film of RbErS₂(0001) on AlInN₂(100) [wurtzite (11-20)] by ML-r2SCAN+rVV10 with HSE06 band edges (remark: 4f levels left out) → valence offset (film less substrate) 1.83 eV
film of silver aluminum sulfide (101) on cubic germanium telluride (111) by ML-r2SCAN+rVV10 with HSE06 band edges → valence offset (film less substrate) -1.73 eV
film of CdZnTe₂(100) [zincblende (110)] on RbHoSe₂(0001) by ML-r2SCAN+rVV10 with HSE06 band edges (remark: 4f levels left out) → valence offset (film less substrate) -1.59 eV
film of tungsten trioxide (001) on barium triselenide (001) by ML-r2SCAN+rVV10 with HSE06 band edges → valence offset (film less substrate) -1.72 eV
film of barium sulfide (100) on rubidium auride oxide (110) by ML-r2SCAN+rVV10 with HSE06 band edges → valence offset (film less substrate) -0.82 eV
Fm-3m KI(100) on R-3m BaNiF6(10-10) by ML-r2SCAN+rVV10 with HSE06 band edges → valence offset (film less substrate) 3.36 eV
film of rubidium fluoride (100) on lithium sulfide (111) by ML-r2SCAN+rVV10 with HSE06 band edges → valence offset (film less substrate) -3.70 eV
film of TiPtGe(110) on hexagonal cadmium sulfide (0001)A by ML-r2SCAN+rVV10 with HSE06 band edges → valence offset (film less substrate) 1.39 eV
film of La₄O₄Se₃(100) on barium orthostannate (001) by ML-r2SCAN+rVV10 with HSE06 band edges → valence offset (film less substrate) 1.07 eV
film of copper gallium sulfide (110) on SiC₂N₄(100) by ML-r2SCAN+rVV10 with HSE06 band edges → valence offset (film less substrate) 1.50 eV
film of ZrCoBi(110) on indium monoselenide (0001) (P6₃/mmc) by ML-r2SCAN+rVV10 with HSE06 band edges → valence offset (film less substrate) 0.41 eV
film of silicon triboride (010) on t-HfO₂(100) by ML-r2SCAN+rVV10 with HSE06 band edges → valence offset (film less substrate) 3.15 eV